Surrogate-model predictions

Compound  Method  Remark  Work of separation [J/m²]
cubic Sc₃InN(111) on Cu3Au-type VIr₃(111)  estimated r2SCAN+rVV10  -  4.5
α-Co₂Si(101) on hexagonal C(0001)  estimated r2SCAN+rVV10  -  0.78
Im-3m Mo(110) on P63/mmc CuAlO2(10-10)  estimated r2SCAN+rVV10  this method failed a lab check: work of separation  1.88
body-centered cubic Nb(100) on bct In(110)  estimated r2SCAN+rVV10  -  3.09
monoclinic HfSe₃(001) on kesterite-type Cu₂ZnSnS₄(100)  estimated r2SCAN+rVV10  -  0.18
FeSi-type PdGa(111) on rhombohedral RbLuO₂(0001)  estimated r2SCAN+rVV10  this method failed a lab check: work of separation  0.63
P42/mnm Ti2N(110) on Cmcm La3TaO7(110)  estimated r2SCAN+rVV10  this method failed a lab check: work of separation  2.54
tetragonal Zr₃Te(110) on trigonal Cs₂PtC₂(101̄0)  estimated r2SCAN+rVV10  this method failed a lab check: work of separation  0.51
cubic Cs₂PtCl₆(100) on tetragonal Sr₄As₂O(001)  estimated r2SCAN+rVV10  -  0.25
tetragonal Cu₂S(101) on tetragonal K₂MgH₄(001)  estimated r2SCAN+rVV10  -  0.62
tetragonal Ta₂B(101) on orthorhombic Bi₂O₂S(021)  estimated r2SCAN+rVV10  this method failed a lab check: work of separation  3.03
cubic Cu₃Au(110) on tetragonal AgInS₂(101)  estimated r2SCAN+rVV10  this method failed a lab check: work of separation  1.55
Ru(0001) on top of Mo-terminated Mo₃Si(110)  estimated r2SCAN+rVV10  this method has passed no lab check, and failed one on pairs that react  5.22
P63/mmc Ti(10-10) on P-3m1 TiS2(0001)  estimated r2SCAN+rVV10  this method failed a lab check: work of separation  3.28
face-centered cubic Pb(100) on hexagonal Mg(101̄1)  estimated r2SCAN+rVV10  -  1.11
tetragonal MnF₂(101) on trigonal ZrSe₂(0001)  estimated r2SCAN+rVV10  -  0.26